# Output of a DFT surrogate for materials that may not exist (not simulated directly)

When orthorhombic Te3HO6Tb (space group Pnma) is calculated with ML-r2SCAN+rVV10, the ΔHf is -1.63 eV/atom.
When Ba migration by the interstitial mechanism in BaRu2O6 (space group P-31m) (charge: 2, path: the easiest) is calculated with ML-r2SCAN on a learned potential's paths, the diffusion barrier is 0.75 eV.
We ran ML-r2SCAN with HSE06 band edges on C(O) in monoclinic Li3Zn2SbO6 (space group C2/m) (in the growth that favours it most) (remark: further charges may be stable) and found that its defect formation energy at mid-gap is 5.29 eV.
We ran ML-DFT (r2SCAN) on glassy SiMgON (25.5 at.% Si, 14.9 at.% Mg, 47.1 at.% O and 12.5 at.% N) (remark: a learned potential made the glass) and found that its εs is 7.30.
We ran ML-r2SCAN+rVV10 on the (20-1) surface plane of monoclinic O10H8 (space group P2_1/c) and found that its surface energy is 0.25 J/m^2.
We ran ML-DFT (r2SCAN) on monoclinic La3CTe (space group P2_1/m) and found that its resistivity ρ at 300 K is 183 μΩ·cm.
When LiScGe (space group P4/nmm) is calculated with ML-DFT (r2SCAN), the shear modulus G is 41.1 GPa.
When a dilute Si solute in Pd (space group Fm-3m) is calculated with ML-DFT (r2SCAN), the solution energy referenced to the solute's elemental chemical potential is -1.83 eV.
When the interface of In0.0625Al0.5Ga0.4375N with AlxGa1−xN (x = 0.1875) grown on ZnO(0001) is calculated with ML-HSE06+SOC (remark: this method failed a lab check), the band offset VBM(In0.0625Al0.5Ga0.4375N) − VBM(Al0.1875Ga0.8125N) is -0.16 eV.
When C on N's site in BN (space group F-43m) is calculated with ML-hybrid DFT (HSE06) (remark: further charges may be stable), the transition level ε(−/0) measured from the VBM is 0.99 eV.
When trigonal ScTi2N2 (space group P-3m1) is calculated with ML-r2SCAN, quasi-harmonic to first order, the mean linear thermal expansion coefficient at room temperature from r2SCAN is 6.7 ppm/°C.
We ran ML-r2SCAN+rVV10 on the (110) surface plane of tetragonal AuCl (space group I4_1/amd) and found that its E_vac − E_VBM is 6.18 eV.